Output of a DFT surrogate for known or invented materials.

Calculations on non-crystalline P–H (72 at.% P and 28 at.% H, density 1.802 g/cm³) with ML-r2SCAN+rVV10 (remark: a learned potential made the glass) yield an avg. bond length of 2.276 Å.
Calculations on non-crystalline Ge–Si–Te (17 at.% Ge, 31 at.% Si and 52 at.% Te) with ML-r2SCAN+rVV10 (remark: a learned potential made the glass) yield an avg. bond length of 2.547 Å.
With ML-r2SCAN+rVV10, we obtain for non-crystalline Ge–As–S (41 at.% Ge, 37 at.% As and 22 at.% S) (remark: a learned potential made the glass) an avg. bond length of 2.427 Å.
With ML-r2SCAN+rVV10, we obtain for non-crystalline WSiAlOx (W:Si:Al = 59:30:11) (remark: a learned potential made the glass) an avg. bond length of 1.775 Å.
Calculations on a-Ni–Zr–Ti–B (73 at.% Ni, 17 at.% Zr, 5 at.% Ti and 5 at.% B) with ML-r2SCAN (remark: a learned potential made the glass) yield an avg. bond length of 2.584 Å.
Calculations on non-crystalline Nb–Si–N–H (16 at.% Nb, 43 at.% Si, 30 at.% N and 11 at.% H, density 2.905 g/cm³) with ML-r2SCAN+rVV10 (remark: a learned potential made the glass) yield an avg. bond length of 1.956 Å.
Calculations on a-Co–Fe–B (49 at.% Co, 23 at.% Fe and 28 at.% B) with ML-r2SCAN (remark: a learned potential made the glass) yield an avg. bond length of 2.384 Å.
With ML-r2SCAN+rVV10, we obtain for non-crystalline SiBCN (atomic ratio Si:B:C:N = 24:43:10:23, density 2.618 g/cm³) (remark: a learned potential made the glass) an avg. bond length of 1.781 Å.
Calculations on non-crystalline As–Sb–Se–S (17 at.% As, 16 at.% Sb, 16 at.% Se and 51 at.% S) with ML-r2SCAN+rVV10 (remark: a learned potential made the glass) yield an avg. bond length of 2.392 Å.
With ML-r2SCAN+rVV10, we obtain for non-crystalline Sr–S–O (21 at.% Sr, 26 at.% S and 53 at.% O) (remark: a learned potential made the glass) an avg. bond length of 2.357 Å.
With ML-r2SCAN+rVV10, we obtain for amorphous Ti oxynitride with 82% N (remark: a learned potential made the glass) an avg. bond length of 2.082 Å.
With ML-r2SCAN+rVV10, we obtain for non-crystalline InSnMgOx (In:Sn:Mg = 50:42:8) (remark: a learned potential made the glass) an avg. bond length of 2.112 Å.
With ML-r2SCAN+rVV10, we obtain for non-crystalline AlSiBOx (Al:Si:B = 38:35:27) (remark: a learned potential made the glass) an avg. bond length of 1.632 Å.
With ML-r2SCAN+rVV10, we obtain for non-crystalline Al–Fe–H (43 at.% Al, 36 at.% Fe and 21 at.% H, density 2.744 g/cm³) (remark: a learned potential made the glass) an avg. bond length of 2.193 Å.
With ML-r2SCAN+rVV10, we obtain for non-crystalline SnInGeOx (Sn:In:Ge = 53:39:8) (remark: a learned potential made the glass) an avg. bond length of 2.087 Å.
With ML-r2SCAN+rVV10, we obtain for non-crystalline As–Te (21 at.% As and 79 at.% Te) (remark: a learned potential made the glass) an avg. bond length of 2.751 Å.